Compound  Method  Remark  Formation energy per atom [eV atom⁻¹]
a-Ti71P23B6  ML-r2SCAN  a learned potential made the glass  -0.6
non-crystalline Se65As25In10  ML-r2SCAN+rVV10  a learned potential made the glass  -0.1
non-crystalline GeO2/Ga2O3-doped SnO2 (12.9 mol% GeO2 and 7.5 mol% Ga2O3)  ML-r2SCAN+rVV10  a learned potential made the glass  -1.8
amorphous Pb53C47 oxide  ML-r2SCAN+rVV10  a learned potential made the glass  -1.8
non-crystalline Se79S13Sb6Li2  ML-r2SCAN+rVV10  a learned potential made the glass  0.1
non-crystalline SiO2-Al2O3-Y2O3 (20.6 mol% Al2O3 and 8.4 mol% Y2O3, balance SiO2)  ML-r2SCAN+rVV10  a learned potential made the glass  -3.1
amorphous K6As40S54  ML-r2SCAN+rVV10  a learned potential made the glass  -0.1
non-crystalline Al2O3-Li2O-TiO2 (21.4 mol% TiO2 and 12.5 mol% Li2O, balance Al2O3)  ML-r2SCAN+rVV10  a learned potential made the glass  -3.2
amorphous Al53Ba27Si20 oxynitride with 34% N  ML-r2SCAN+rVV10  a learned potential made the glass  -2.5
amorphous Al63P26Si11  ML-r2SCAN  a learned potential made the glass  -0.2
glassy SiCaON (30 at.% Si, 12.2 at.% Ca, 28.9 at.% O and 28.9 at.% N)  ML-r2SCAN+rVV10  a learned potential made the glass  -2.1
non-crystalline B97N3 (mass density 2.257 g cm⁻³)  ML-r2SCAN+rVV10  a learned potential made the glass  0.2